## Fr₃KAgF₇ (francium potassium silver fluoride) (Cmmm, orthorhombic)
ML-DFT (r2SCAN) results
modulus of rigidity: 11.8 GPa

## amorphous tin-phosphorus-selenium (8 at.% Sn, 52 at.% P and 40 at.% Se)
ML-r2SCAN+rVV10 results
remark: a learned potential made the glass
mass per unit volume: 3.78 g cm⁻³

## ZnSe2 (Pa-3)
ML-hybrid DFT (HSE06) results
ε_∞: 9.0

## Y-Sr compound Y₃Sr₄ (Immm, orthorhombic)
ML-MS2 results
estimated bandgap energy: 0.00 eV

## CaSeO₄ (Pc, monoclinic), (0 1 0)-oriented surface
ML-DFT (r2SCAN) results
ionization potential (IP): 7.86 eV

## interface between Co (0001) and Al-terminated Ti₃AlC₂ (0001) (312 MAX type)
ML-r2SCAN+rVV10 results
remark: this method failed a lab check
work of separation (WoS): 3.85 J/m^2

## Cs5K3Ca18Ge7As8 (Cmm2)
ML-HSE06 with spin-orbit coupling where it matters, averaged at 300 K, over all directions results
direction-averaged hole mass from HSE06: 1.78 m0

## monolayer GaSe on HfSiS
ML-r2SCAN+rVV10 results
energy per unit area to separate the interface into unrelaxed slabs: 0.27 J/m^2

## Ba₆WS₃O₆ (Pm3̄, cubic), (S_Ba + Ba_S) defect complex, charge: 0
ML-DFT (r2SCAN) results
E_f (close antisite pair): 5.61 eV

## CsCuGeSb3 (P4cc), (100) surface
ML-DFT (r2SCAN) results
surface energy σ: 0.24 J/m^2

## Cu₂B₂SeS₃ (C2, monoclinic), P dopant on a Se site, under the most favorable growth conditions for the defect
ML-r2SCAN with HSE06 band edges results
remark: further charges may be stable
formation energy for E_F in the middle of the band gap: 0.48 eV

## Ca₂PbO₄ (calcium lead oxide) (P6̄2m, hexagonal)
ML-DFT (r2SCAN) results
modulus of rigidity: 52 GPa